Estimated by a model fitted to DFT

beta-Si3N4 in P63/m, Na atom occupying a Si site paired with Zn in place of one Si atom by ML-estimated HSE06 => stabilization energy of the pair in Na_Si(+1) + Zn_Si(0) → Na_Si–Zn_Si(+1) 1.48 eV
tetragonal SrTiO3, B atom occupying a Sr site next to Fe at a Ti site by ML-HSE06 => binding energy (positive if they attract) (between neutral defects) 2.43 eV
cuprite Cu2O, Na at an interstitial site and a single I atom replacing O on neighbouring sites by estimated HSE06 => binding energy of the complex formed via I_O(-1) + Na_i(+1) → I_O–Na_i(0) 0.7 eV
zinc-blende GaAs, As vacancy beside Se on the As site by estimated HSE06 => association energy for Se_As(+1) + v_As(+1) → Se_As–v_As(+2) -0.04 eV
2H-WSe2, Ca_W-Lu_W complex by estimated HSE06 => binding energy for E_F pinned at mid-gap 0.52 eV
wurtzite AlN in P63mc, extra, interstitial nitrogen atom beside arsenic at a nitrogen site by ML-HSE06 => stabilization energy of the pair in As_N(+1) + N_i(+1) → As_N–N_i(+2) 1.16 eV
InGaZnO4 in P2/m, complex of Ba on the Ga site and a Zn atom occupying a Ga site, an ordered alloy by surrogate HSE06 => binding energy, neutral complex from neutral partners 0.8 eV
hafnon, HfSiO4, nearest-neighbor pair of sulfur on the oxygen site and substitutional iron on the hafnium sublattice by estimated HSE06 => complex binding energy, Fe_Hf(-1) + S_O(0) → Fe_Hf–S_O(-1) 0.91 eV
θ-Al2O3, K on Al's site next to Se on O's site by ML-predicted HSE06 => energy gain upon K_Al(0) + Se_O(+2) → K_Al–Se_O(+2) 3.55 eV
4H-SiC, Ge on Si's site next to interstitial Mn by estimated HSE06 => association energy for Ge_Si(0) + Mn_i(+2) → Ge_Si–Mn_i(+2) -0.05 eV
cubic BN, Ti substituting for B beside a Li atom occupying a B site by estimated HSE06 => binding energy (positive if they attract) (Fermi level at the conduction band's bottom) -0.17 eV
CuAu-I ordered InGaAs2, Mg occupying one Ga site and a single P atom replacing Ga side by side, an ordered alloy by ML-estimated HSE06 => binding energy (Fermi level at the conduction band's bottom) 0.41 eV
monoclinic ZrO2, complex of fluorine on the oxygen site and an extra, interstitial oxygen atom by ML-estimated HSE06 => binding energy (positive if they attract) (F_O(+1) + O_i(-2) → F_O–O_i(-1)) 1.12 eV
wurtzite GaN, As_Ga substitution next to Mg replacing a Ga atom by ML-estimated HSE06 => binding energy of the complex formed via As_Ga(+2) + Mg_Ga(-1) → As_Ga–Mg_Ga(+1) 1.03 eV
silicon, interstitial Co next to interstitial Mn by ML-HSE06 => binding energy (attraction positive) for Co_i(+1) + Mn_i(+1) → Co_i–Mn_i(+2) 0.06 eV
zinc-blende ZnTe, Be_Zn-O_Te complex by surrogate HSE06 => binding energy (positive if they attract) (between neutral defects) 0.02 eV